Rough figures, taken from calculations and perturbed at random

Q: What does approximate hybrid DFT (HSE06) give for As_Ge-Sb_Ge in argutite (GeO2)?
A: The trap level Et − Ev (+2/0) is 3.51 eV.

Q: What does approximate hybrid DFT (HSE06) give for Li_Zn-Si_Ga in monoclinic indium gallium zinc oxide (InGaZnO4) in P2/m, monoclinic (ordered alloy)?
A: The trap level Et − Ev (+1/0) is 0.93 eV.

Task: estimate the approximate hybrid DFT (HSE06) result for v_Zn in zinc-blende ZnSe in F-43m, cubic.
Answer: trap level Et − Ev (-1/-2) 0.76 eV

Task: estimate the approximate hybrid DFT (HSE06) result for Al_Sc-v_O in bixbyite Sc2O3.
Answer: trap level Et − Ev (0/-1) 5.98 eV

Task: estimate the approximate hybrid DFT (HSE06) result for v_Ca-H_i in cubic calcium fluoride (CaF2) in Fm-3m, cubic (remark: the host may rearrange around v_Ca–H_i(+1)).
Answer: trap level Et − Ev (+1/0) 1.33 eV

Task: estimate the approximate hybrid DFT (HSE06) result for Ga on Al's site next to O on N's site in wurtzite AlN in P63mc.
Answer: trap level Et − Ev (+1/-1) 4.73 eV

Task: estimate the approximate hybrid DFT (HSE06) result for Ti_Hf-Zr_Hf in monoclinic HfO2 in P2_1/c, monoclinic.
Answer: trap level Et − Ev (-1/-2) 4.75 eV

Q: What does approximate hybrid DFT (HSE06) give for Mg_C-O_C in diamond (C)?
A: The trap level Et − Ev (+2/+1) is 0.48 eV.

Q: What does approximate hybrid DFT (HSE06) give for B_Si-B_Si in sinoite (Si2N2O)?
A: The trap level Et − Ev (-1/-2) is 2.91 eV.

Q: What does approximate hybrid DFT (HSE06) give for Sc_Zr-H_i in monoclinic ZrO2 in P2_1/c, monoclinic?
A: The trap level Et − Ev (+1/0) is 0.19 eV.

Q: What does approximate hybrid DFT (HSE06) give for C_O-La_Zr in monoclinic hafnium zirconium oxide (HfZrO4) in Pc, monoclinic (ordered alloy)?
A: The trap level Et − Ev (0/-1) is 3.92 eV.

Q: What does approximate hybrid DFT (HSE06) give for Ge_Si-S_O in α-quartz SiO2 in P3_221, trigonal?
A: The trap level Et − Ev (+1/0) is 0.79 eV.

Q: What does approximate hybrid DFT (HSE06) give for La on Hf's site next to Si on Hf's site in HfSiO4 in I41/amd (remark: the host may rearrange around La_Hf–Si_Hf(+1))?
A: The trap level Et − Ev (+1/0) is 0.86 eV.

Q: What does approximate hybrid DFT (HSE06) give for Si_Ga-v_In in CuAu-I ordered GaInAs2 in P-4m2, tetragonal (ordered alloy) (remark: Si_Ga–v_In(+1) can rearrange into a lower defect; Si_Ga–v_In can rearrange into a lower defect; at or just beyond a band edge in HSE06)?
A: The trap level Et − Ev (+1/0) is -0.21 eV.

Task: estimate the approximate hybrid DFT (HSE06) result for Be_In-P_In in ZB InP.
Answer: trap level Et − Ev (+1/0) 1.51 eV

Q: What does approximate hybrid DFT (HSE06) give for P on Se's site next to a vacancy of W in 2H-WSe2 in P63/mmc (remark: P_Se–v_W can rearrange into a lower defect)?
A: The trap level Et − Ev (-1/-2) is 1 eV.